Machine-learning estimates, not calculations

Q: What does estimated r2SCAN+rVV10 give for V (110) deposited on Ta3N5 (011) (pseudobrookite type) (remark: this method failed its lab check)?
A: The interfacial cleavage energy is 3.6 J/m².

Task: estimate the estimated r2SCAN+rVV10 result for KLaS2 (0001) (R-3m) on a CaI2 (0001) (P-3m1) substrate.
Answer: work of separation (WoS) 0.2 J/m²

Q: What does estimated r2SCAN+rVV10 give for TbTe (100) (Fm-3m) on an YCu5 (0001) (P6/mmm) substrate?
A: The work of separation (WoS) is 1.6 J/m².

Task: estimate the estimated r2SCAN+rVV10 result for TiSb2 (110) (I4/mcm) on an InPS4 (100) (I-4) substrate (remark: this method failed a lab check: work of separation).
Answer: work of separation (WoS) 1.2 J/m²

Q: What does estimated r2SCAN+rVV10 give for TiN (100) (Fm-3m) on a HoHg (100) (Pm-3m) substrate?
A: The work of separation (WoS) is 2.1 J/m².

Task: estimate the estimated r2SCAN+rVV10 result for Pd (100) (Fm-3m) on a Ba3As2O8 (01-12) (R-3m) substrate (remark: this method failed a lab check: work of separation).
Answer: work of separation (WoS) 0.8 J/m²

Task: estimate the estimated r2SCAN+rVV10 result for ScPt3 (100) (Pm-3m) on a LaCuO2 (01-12) (R-3m) substrate (remark: this method failed a lab check: work of separation).
Answer: work of separation (WoS) 1.7 J/m²

Q: What does estimated r2SCAN+rVV10 give for TaSi2 (0001) (P6422) on a W (110) (Im-3m) substrate?
A: The work of separation (WoS) is 5.1 J/m².

Task: estimate the estimated r2SCAN+rVV10 result for P6/mmm LaCu2(10-11) on Pm-3m FeRh(110).
Answer: work of separation (WoS) 2.7 J/m²

Task: estimate the estimated r2SCAN+rVV10 result for Cr3Si (100) (Pm-3n) on a TaN (100) (Fm-3m) substrate.
Answer: work of separation (WoS) 4.4 J/m²

Task: estimate the estimated r2SCAN+rVV10 result for NiSb (10-11) (P63/mmc) on a CsPbBr3 (110) (Pm-3m) substrate (remark: this method failed a lab check: work of separation).
Answer: work of separation (WoS) 0.7 J/m²

Task: estimate the estimated r2SCAN+rVV10 result for AlInN2 (010) (Pmc21) [wurtzite (10-10)] on a Si2N2O (100) (Cmc21) substrate.
Answer: work of separation (WoS) 2.6 J/m²